Within ML-HSE06 with spin–orbit coupling, the GaP–Al0.625In0.375P heterointerface on a (001) GaAs substrate (remark: this method failed a lab check) is found to have an E_c(In0.375Al0.625P) - E_c(GaP) of 0.01 eV.
Within ML-HSE06 with spin–orbit coupling, the Cd0.5625Zn0.4375Se–Cd0.3125Mg0.6875S0.0625Se0.9375 heterointerface on a (001) In0.5625Al0.4375As substrate (remark: this method failed a lab check) is found to have an E_c(Cd0.3125Mg0.6875S0.0625Se0.9375) - E_c(Zn0.4375Cd0.5625Se) of 0.53 eV.
In0.75Ga0.25As0.5P0.5/In0.875Ga0.125As on In0.375Al0.625As(001) was studied in ML-HSE06 with spin–orbit coupling (remark: this method failed a lab check), where its E_c(In0.875Ga0.125As) - E_c(In0.75Ga0.25As0.5P0.5) equals -0.29 eV.
the Al0.625Ga0.375As0.5P0.5–Ga0.5Al0.5P heterointerface on a (001) GaP substrate was studied in ML-HSE06 with spin–orbit coupling (remark: this method failed a lab check), where its E_c(Al0.5Ga0.5P) - E_c(Al0.625Ga0.375As0.5P0.5) equals 0.06 eV.
GaP/Al0.1875Ga0.8125As0.5P0.5 on AlP(001) was studied in ML-HSE06 with spin–orbit coupling (remark: this method failed a lab check), where its E_c(Al0.1875Ga0.8125As0.5P0.5) - E_c(GaP) equals -0.03 eV.
the Ga0.8125In0.1875Sb–Al0.5625In0.4375Sb heterointerface on a (001) InAs substrate was studied in ML-HSE06 with spin–orbit coupling (remark: this method failed a lab check), where its E_c(In0.4375Al0.5625Sb) - E_c(In0.1875Ga0.8125Sb) equals 0.46 eV.
In0.1875Ga0.8125As0.375Sb0.625/Al0.5625Ga0.4375As0.4375Sb0.5625 on Ge(110) was studied in ML-HSE06 with spin–orbit coupling (remark: this method failed a lab check), where its E_c(Al0.5625Ga0.4375As0.4375Sb0.5625) - E_c(In0.1875Ga0.8125As0.375Sb0.625) equals 0.21 eV.
Within ML-HSE06 with spin–orbit coupling, the Ga0.0625In0.9375P–Al0.1875Ga0.8125As0.4375Sb0.5625 heterointerface on a (001) MgS0.5Se0.5 substrate (remark: this method failed a lab check) is found to have an E_c(Al0.1875Ga0.8125As0.4375Sb0.5625) - E_c(In0.9375Ga0.0625P) of 0.48 eV.
the Al0.5Ga0.5As0.625Sb0.375–In0.1875Al0.625Ga0.1875Sb heterointerface on a (110) GaSb substrate was studied in ML-HSE06 with spin–orbit coupling (remark: this method failed a lab check), where its E_c(In0.1875Al0.625Ga0.1875Sb) - E_c(Al0.5Ga0.5As0.625Sb0.375) equals 0.66 eV.
the In0.75Al0.25As0.75Sb0.25–In0.625Ga0.375As0.5Sb0.5 heterointerface on a (001) InAs substrate was studied in ML-HSE06 with spin–orbit coupling (remark: this method failed a lab check), where its E_c(In0.625Ga0.375As0.5Sb0.5) - E_c(In0.75Al0.25As0.75Sb0.25) equals -0.04 eV.
Hg0.375Mg0.625Se0.0625Te0.9375/Hg0.125Zn0.125Mg0.75Te on CdSe0.0625Te0.9375(001) was studied in ML-HSE06 with spin–orbit coupling (remark: this method failed a lab check), where its E_c(Hg0.125Zn0.125Mg0.75Te) - E_c(Hg0.375Mg0.625Se0.0625Te0.9375) equals 0.58 eV.
the Al0.875In0.125P–Ga0.8125Al0.1875As heterointerface on a (001) GaAs substrate was studied in ML-HSE06 with spin–orbit coupling (remark: this method failed a lab check), where its E_c(Al0.1875Ga0.8125As) - E_c(In0.125Al0.875P) equals 0.33 eV.
Within ML-HSE06 with spin–orbit coupling, the Ge0.8125Si0.1875–Ga0.3125In0.6875P heterointerface on a (001) In0.625Al0.375As substrate (remark: this method failed a lab check) is found to have an E_c(In0.6875Ga0.3125P) - E_c(Si0.1875Ge0.8125) of 0.24 eV.
Within ML-HSE06 with spin–orbit coupling, the In0.1875Al0.8125As0.6875P0.3125–Al0.25Ga0.75As0.5P0.5 heterointerface on a (001) GaAs substrate (remark: this method failed a lab check) is found to have an E_c(Al0.25Ga0.75As0.5P0.5) - E_c(In0.1875Al0.8125As0.6875P0.3125) of 0.12 eV.
Within ML-HSE06 with spin–orbit coupling, In0.6875Al0.1875Ga0.125As/In0.8125Al0.1875As0.25P0.75 on Ge(110) (remark: this method failed a lab check) is found to have an E_c(In0.8125Al0.1875As0.25P0.75) - E_c(In0.6875Al0.1875Ga0.125As) of 0.25 eV.
Within ML-HSE06 with spin–orbit coupling, the InP–Ga0.5625Al0.4375Sb heterointerface on a (001) InAs substrate (remark: this method failed a lab check) is found to have an E_c(Al0.4375Ga0.5625Sb) - E_c(InP) of 0.84 eV.